Estimated by a model fitted to DFT

According to ML-HSE06 hybrid DFT, a complex of an interstitial Mn atom and a substitutional Te dopant in Ge-I (remark: shallow levels aren't counted) has a transition level below conduction band (+3/+2) of 0.65 eV. According to surrogate r2SCAN meta-GGA, Cr_i diffusion in zinc-blende InP (charge state +3) has a migration barrier of 1.49 eV. At the ML-r2SCAN meta-GGA level, Ga migration by the vacancy mechanism in Y2O3 (Ia-3) (bixbyite, on O's site, paired with a vacancy of O, charge -1) shows a migration barrier of 2.68 eV. According to ML-predicted HSE06 hybrid DFT, In on Si's site next to interstitial Fe in β-Si3N4 (P63/m) has a binding energy (positive if they attract) (In_Si(0) + Fe_i(+2) → In_Si–Fe_i(+2)) of 1.66 eV. According to ML-estimated HSE06 hybrid DFT, a complex of Al-site Y and Al-site Ba in wurtzite AlN (P63mc) has a binding energy (positive if they attract) (Fermi level at mid-gap) of 0.05 eV. At the ML-HSE06 hybrid DFT level, Co_i diffusion in garnet Y3Al5O12 (charge state +1) shows a migration barrier of 0.64 eV. At the estimated HSE06 hybrid DFT level, a complex of Ga-site Zn and O-site P in beta-Ga2O3 (remark: shallow levels aren't counted) shows a transition level above valence band (+4/+2) of 1.95 eV. According to ML-HSE06 hybrid DFT, a complex of Zr-site Y and Si-site Sr in tetragonal ZrSiO4 (I41/amd) (remark: shallow levels aren't counted) has a transition level above valence band (0/-1) of 1.22 eV. According to estimated r2SCAN meta-GGA, Sc migration by the interstitial mechanism in C (Fd-3m) (diamond-cubic, charge +3) has a migration barrier of 2.35 eV. At the surrogate HSE06 hybrid DFT level, a complex of a Zn-site vacancy and Zn-site Mg in zinc-blende ZnS (F-43m) (remark: shallow levels aren't counted) shows a transition level above valence band (+1/0) of 0.14 eV. According to surrogate HSE06 hybrid DFT, a complex of O-site Se and O-site C in bixbyite In2O3 (Ia-3) (remark: shallow levels aren't counted) has a transition level below conduction band (+6/+4) of 1.32 eV. At the ML-estimated HSE06 hybrid DFT level, a complex of B-site W and N-site Cl in c-BN shows a binding energy (positive if they attract) (Cl_N(+2) + W_B(+1) → Cl_N–W_B(+3)) of -1.13 eV. At the ML-HSE06 hybrid DFT level, a complex of Ga-site Hf and Ga-site Fe in wurtzite GaN (remark: shallow levels aren't counted) shows a transition level above valence band (+1/0) of 2.14 eV. At the ML-predicted HSE06 hybrid DFT level, a complex of Si-site Ta and O-site F in sinoite (Si2N2O) (remark: shallow levels aren't counted) shows a transition level below conduction band (-1/-2) of 1.12 eV. At the estimated r2SCAN meta-GGA level, C migration by the vacancy mechanism in GaAs (F-43m) (zinc-blende, on As's site, paired with a vacancy of As, charge -2) shows a migration barrier of 2.6 eV. At the surrogate HSE06 hybrid DFT level, a complex of an O self-interstitial and an In-site vacancy in monoclinic InGaZnO4 (P2/m) (modeled as an ordered alloy) (remark: shallow levels aren't counted) shows a transition level above valence band (+2/+1) of 0.43 eV. At the ML-predicted HSE06 hybrid DFT level, a complex of a Si-site vacancy and a Si-on-C antisite in 4H-SiC shows a binding energy (positive if they attract) (Si_C(+1) + v_Si(0) + h⁺ → Si_C–v_Si(+2)) of 3.52 eV. At the surrogate HSE06 hybrid DFT level, a complex of Ti-site Zr and O-site C in anatase TiO2 (I41/amd) (remark: shallow levels aren't counted) shows a transition level above valence band (+1/-2) of 3.28 eV. According to ML-predicted HSE06 hybrid DFT, a complex of an interstitial F atom and O-site N in theta-Al2O3 has a binding energy (positive if they attract) (N_O(+1) + F_i(+1) → N_O–F_i(+2)) of 2.91 eV. According to ML-predicted HSE06 hybrid DFT, vacancy-assisted diffusion of substitutional In on Ge sites in rutile GeO2 (charge state -5) has a migration barrier of 2.55 eV. According to surrogate HSE06 hybrid DFT, a complex of a Hf self-interstitial and Hf-site La in monoclinic HfO2 (P21/c) (remark: shallow levels aren't counted) has a transition level above valence band (0/-1) of 5.03 eV. At the ML-estimated HSE06 hybrid DFT level, a complex of O-site N and Si-site Fe in α-quartz SiO2 (P3221) (remark: shallow levels aren't counted) shows a transition level above valence band (0/-1) of 3.33 eV. At the estimated HSE06 hybrid DFT level, a vacancy of O next to interstitial Li in HfZrO4 (Pc) (an ordered alloy) shows a binding energy (positive if they attract) (v_O(-2) + Li_i(-1) → v_O–Li_i(-3)) of 0.98 eV. At the ML-estimated HSE06 hybrid DFT level, a complex of an O-site vacancy and Hf-site Re in hafnon (HfSiO4) (remark: shallow levels aren't counted) shows a transition level above valence band (+2/+1) of 2.74 eV.